Machine-learning estimates, not calculations

surrogate r2SCAN+rVV10 predicts that P-6m2 NbN(10-12) on Cmcm Nb2B3(010) has a work of separation of 3.84 J/m². surrogate r2SCAN+rVV10 predicts that Fm-3m Au(100) on Pm-3m FeNi3(110) has a work of separation of 3.39 J/m². surrogate r2SCAN+rVV10 gives the cubic Tl2PtCl6(100)/trigonal GaPO4(10-12) interface a work of separation of 0.26 J/m². surrogate r2SCAN+rVV10 predicts that the orthorhombic Ir2Si(010)/tetragonal BaMoO4(001) interface (remark: this method failed a lab check: work of separation) has a work of separation of 0.79 J/m². surrogate r2SCAN+rVV10 predicts that Pm-3m TbMg(111) on R-3m LiRhO2(0001) (remark: this method failed a lab check: work of separation) has a work of separation of 2.86 J/m². surrogate r2SCAN+rVV10 predicts that Pm-3m LaZn(111) on P3121 BeF2(10-10) (remark: this method failed a lab check: work of separation) has a work of separation of 0.86 J/m². surrogate r2SCAN+rVV10 predicts that the cubic SrTiO3(110)/cubic SiC2N4(110) interface has a work of separation of 0.96 J/m². surrogate r2SCAN+rVV10 predicts that the CsCl-type NdCd(111)/cubic Li3Sb(111) interface (remark: this method failed a lab check: work of separation) has a work of separation of 1.2 J/m². surrogate r2SCAN+rVV10 gives the cubic SrMg(110)/L21 Co2FeAl(110) interface a work of separation of 2.34 J/m². surrogate r2SCAN+rVV10 gives the trigonal SnS2(0001)/cubic Si(100) interface a work of separation of 2.23 J/m². surrogate r2SCAN+rVV10 gives the α2-Ti3Al(10-10)/orthorhombic TlF3(010) interface (remark: this method failed a lab check: work of separation) a work of separation of 7.58 J/m². surrogate r2SCAN+rVV10 predicts that the TiO2(100) [P42/mnm]/rhombohedral KLuS2(10-11) interface has a work of separation of 0.35 J/m². surrogate r2SCAN+rVV10 gives Cu3Au(111)/rutile-structured SiO2(110) (remark: this method failed a lab check: a work of adhesion's change between two substrates) a work of separation of 0.73 J/m². surrogate r2SCAN+rVV10 gives the orthorhombic ZrSi(111)/monoclinic As2Te3(100) interface (remark: this method failed a lab check: work of separation) a work of separation of 0.75 J/m². surrogate r2SCAN+rVV10 gives the fluorite-type DyH2(110)/trigonal Rb2PtC2(11-20) interface (remark: this method failed a lab check: work of separation) a work of separation of 0.86 J/m². surrogate r2SCAN+rVV10 predicts that the δ-Ni2Si(101)/zircon-type TaBO4(110) interface (remark: this method failed a lab check: work of separation) has a work of separation of 1.37 J/m². surrogate r2SCAN+rVV10 predicts that the face-centered cubic Ni(111)/hexagonal Hf(0001) interface has a work of separation of 4.98 J/m². surrogate r2SCAN+rVV10 predicts that the orthorhombic BaAg2(011)/cubic LaMg2(100) interface has a work of separation of 1.23 J/m². surrogate r2SCAN+rVV10 predicts that P63/mmc Cd(10-11) on Fm-3m BaS(100) (remark: this method failed a lab check: work of separation) has a work of separation of 0.64 J/m². surrogate r2SCAN+rVV10 gives Pm-3m SrHg(100) on P-421c Pd4S(001) a work of separation of 2.78 J/m². surrogate r2SCAN+rVV10 predicts that the tetragonal CrO2(101)/face-centered cubic Ag(110) interface has a work of separation of 1.61 J/m². surrogate r2SCAN+rVV10 gives Ir(111) on B-ended ReB2(0001) (rhenium diboride structure) (remark: this method has passed no lab check, and failed one on pairs that react) a work of separation of 3.25 J/m². surrogate r2SCAN+rVV10 gives the orthorhombic Au2O3(010)/cubic Bi2Sn2O7(110) interface a work of separation of 1.37 J/m². surrogate r2SCAN+rVV10 gives the fcc Co(100)/cubic KHgF3(100) interface (remark: this method failed a lab check: work of separation) a work of separation of 2.4 J/m².